Predictions of a model fitted to DFT for materials that may not exist

crystal	space group	system	theory	remark	result
a-Al25.5La9.8Ti3.9O60.8	-	-	ML-r2SCAN+rVV10	a learned potential made the glass	tensile modulus 113 GPa
Zr3O (zirconium oxide)	Pm-3m, no. 221	(100)-oriented surface	ML-DFT-r2SCAN	-	r2SCAN-calculated oxygen adsorption energy ΔE_O -3.53 eV
Zr-Ta-Mo compound Zr2Ta3Mo	R-3m, no. 166	(02-21)-oriented surface	ML-DFT-r2SCAN	-	specific surface energy 2.40 J m⁻²
Ir(110)–ZrS3 monolayer interface	-	-	ML-r2SCAN+rVV10 with HSE06 band edges	this method failed a lab check	n-type barrier height 0.31 eV